Estimates for ideal, clean interfaces

Sc(0001) on Ti-ended Ti3SiC2(0001) (312 MAX structure)
functional: ML-estimated r2SCAN+rVV10
remark: this method has passed no lab check, and failed one on pairs that react
work of separation: 3.12 J/m^2

Fm-3m Co(100) on Pmc21 AlGaN2(010) [wurtzite (10-10)]
functional: ML-estimated r2SCAN+rVV10
remark: this method failed a lab check: work of separation
work of separation: 2.43 J/m^2

TiSe(10-10) [P63/mmc] on top of SrMg2As2(10-11) [P-3m1]
functional: ML-estimated r2SCAN+rVV10
remark: this method failed a lab check: work of separation
work of separation: 0.37 J/m^2

Pmc21 InGaN2(010) [wurtzite (10-10)] on Pbcm TlF(100)
functional: ML-estimated r2SCAN+rVV10
work of separation: 0.65 J/m^2

TiN(100) [Fm-3m] on top of TlBiS2(0001) [R-3m]
functional: ML-estimated r2SCAN+rVV10
remark: this method failed a lab check: work of separation
work of separation: 0.34 J/m^2

Fm-3m Ca(111) on P42/mnm IrO2(101)
functional: ML-estimated r2SCAN+rVV10
work of separation: 4.1 J/m^2

ScGe(001) [Cmcm] on top of Zr(10-10) [P63/mmc]
functional: ML-estimated r2SCAN+rVV10
work of separation: 2.77 J/m^2

Ti2AlN(10-10) [P63/mmc] on top of HfN(100) [Fm-3m]
functional: ML-estimated r2SCAN+rVV10
work of separation: 1.43 J/m^2

Al(111) on top of NiSi2(111)
functional: ML-estimated r2SCAN+rVV10
remark: this method has passed no lab check, and failed one on pairs that react
work of separation: 1.88 J/m^2

WC(10-10) [P-6m2] on top of Mo2C(101) [Pbcn]
functional: ML-estimated r2SCAN+rVV10
work of separation: 4.91 J/m^2

TmMg(100) [Pm-3m] on top of ZnO(10-10) [P63mc]
functional: ML-estimated r2SCAN+rVV10
remark: this method failed a lab check: work of separation
work of separation: 2.9 J/m^2

CdTe(110) [F-43m] on top of MgSe2(110) [Pa-3]
functional: ML-estimated r2SCAN+rVV10
work of separation: 0.79 J/m^2